Surrogate-model predictions

* tetragonal SrTiO3 (I4/mcm), S_O substitutional defect paired with Al substituting for Sr at nearest-neighbour distance: ML-HSE06 neutral binding energy 0.5 eV
* In0.5Ga0.5As, with In and Ga in alternate (001) planes (the real alloy is mostly random), Be_Ga-Zn_Ga pair: ML-estimated HSE06 pair binding energy (Be_Ga(-1) + Zn_Ga(-1) → Be_Ga–Zn_Ga(-2)) -0.29 eV
* wurtzite ZnO (P63mc), B substituting for Zn as a nearest neighbour of Ta substituting for Zn: ML-predicted HSE06 binding energy (positive if they attract) (Fermi level at mid-gap) -0.85 eV
* wurtzite GaN (P63mc), Cl_i defect next to F at an interstitial site: estimated HSE06 binding energy for Cl_i(+1) + F_i(+1) → Cl_i–F_i(+2) 0.53 eV